Machine-learning estimates for real and hypothetical materials (not simulated directly):

We ran ML-r²SCAN+U on monoclinic NiTiMoO₆ in P2₁/c, #14 and found that its shear elastic modulus is 76 GPa.

When hydrogen in an interstitial position (Hᵢ) in monoclinic Sr₂InTaO₆ in C2/m, #12 (in the growth regime where the defect forms most readily) is calculated with ML-r²SCAN with HSE06 band edges (remark: further charges may be stable), the defect formation energy at mid-gap is 1.06 eV.

When vacancy-mediated bismuth self-diffusion in tetragonal Bi₂S₂Te in I4/mmm, #139 (ion charge: 3, path: the easiest) is calculated with ML-r²SCAN on a learned potential's paths, the migration energy barrier is 1.26 eV.

When rhombohedral Sr₇HfMn₂Si₃O₁₇ in R-3m, #166 (temperature: 300) is calculated with ML-DFT (r2SCAN), the r2SCAN-BTE orientationally averaged lattice thermal conductivity at 300 K in the isotopically pure limit is 1.35 W/m·K.